Machine-learning estimates, not calculations

Within ML-estimated r2SCAN+rVV10, tetragonal TiGa₃(001) grown on CrB-type NiB(111) is found to have a work of separation W_sep of 3.06 J/m².
P42/nmc Nb4O5(201) on Pnnm RuSb2(010) was studied in ML-estimated r2SCAN+rVV10 (remark: this method failed a lab check: work of separation), where its work of separation W_sep equals 1.69 J/m².
Within ML-estimated r2SCAN+rVV10, tetragonal TiSb₂(101) grown on marcasite-type NiSb₂(010) is found to have a work of separation W_sep of 1.24 J/m².
Fddd TiSi2(010) on P63/mcm Y5Si3(10-10) was studied in ML-estimated r2SCAN+rVV10, where its work of separation W_sep equals 2.55 J/m².